Machine-learning estimates for materials that may not exist (not simulated directly).

We ran ML-r²SCAN+rVV10 on the Pm-3m YAg(110)/F-43m VScP(110) interface (remark: this method failed a lab check) and found that its work of separation is 2.30 J/m². We ran ML-r²SCAN on Cu1 Mg1 O2 [I4_1/amd, tetragonal] and found that its shear modulus is 90 GPa. When a Fm-3m SrO(100)/I4/mmm Nd2O2Te(101) junction is calculated with ML-r²SCAN+rVV10 with HSE06 band edges (remark: 4f levels left out), the valence offset (film less substrate) is -2.07 eV. We ran ML-r²SCAN on YAg/diamond(100) and found that its interface energy is 2.66 J/m². When KMgF3(110) (cubic perovskite structure) covered by Al3Sc(111) is calculated with ML-r²SCAN+rVV10 with HSE06 band edges, the electron barrier is 2.73 eV. When the (0001) surface of Cu9 In2 Y1 [R-3m, rhombohedral] is calculated with ML-r²SCAN, the work function is 4.30 eV. When Ag1 O2 Sc1 [P6_3/mmc, hexagonal] is calculated with ML-G0W0 with spin-orbit coupling, the estimated band gap is 3.78 eV. When Ca2LaRuO6 [P21/c] is calculated with ML-r²SCAN, the bulk modulus is 134 GPa.